Surrogate-model predictions for materials that may not exist (not calculations).

When La3AlPo6 in Cmc21 is calculated with ML-r2SCAN, the shear modulus G is 14.9 GPa.

We ran ML-r2SCAN on Y₂IrS₂ in C2/m and found that its shear modulus G is 44.9 GPa.

When C22H14N2 in P-1 is calculated with ML-r²SCAN+rVV10, the shear modulus G is 5.2 GPa.

When Ca₃La₂Sc in P2₁ is calculated with ML-r2SCAN, the shear modulus G is 13.2 GPa.

We ran ML-r2SCAN on ScTi₂Rh₃ in P4/mmm and found that its shear modulus G is 48.8 GPa.

We ran ML-r2SCAN on Fe₃Ni₂Sn₃ in Immm and found that its shear modulus G is 48.9 GPa.

We ran ML-r²SCAN+rVV10 on La₂GaSn₁₁Pd in R3̄m and found that its shear modulus G is 21.7 GPa.

We ran ML-r2SCAN on Zn₁₅PdTe₁₅ in Pmm2 and found that its shear modulus G is 24.5 GPa.